* Cs5Y5In22Ni12 (Cmmm): ML-r2SCAN formation energy from the elements -0.4 eV/atom